a-Ge54Si22Se24 (at.%)
functional: ML-r2SCAN+rVV10
remark: a learned potential made the glass
material density: 4.49 g/cm^3

a-Hf0.6Ge0.4O0.8N0.8
functional: ML-r2SCAN+rVV10
remark: a learned potential made the glass
material density: 8.07 g/cm^3

amorphous Zn55S25In20 oxide
functional: ML-r2SCAN+rVV10
remark: a learned potential made the glass
material density: 5.02 g/cm^3

a-(GeO2)0.506(Ta2O5)0.205(SiO2)0.289
functional: ML-r2SCAN+rVV10
remark: a learned potential made the glass
material density: 4.73 g/cm^3

amorphous Si50Zr20Ca17Co13 oxide
functional: ML-r2SCAN+rVV10
remark: a learned potential made the glass
material density: 3.35 g/cm^3

a-(Nb2O5)0.402(PbO)0.485(Bi2O3)0.114
functional: ML-r2SCAN+rVV10
remark: a learned potential made the glass
material density: 6.33 g/cm^3

a-As53Sb15Se32 (at.%)
functional: ML-r2SCAN+rVV10
remark: a learned potential made the glass
material density: 4.90 g/cm^3

amorphous Sb52Ga25Ge23 oxide
functional: ML-r2SCAN+rVV10
remark: a learned potential made the glass
material density: 5.32 g/cm^3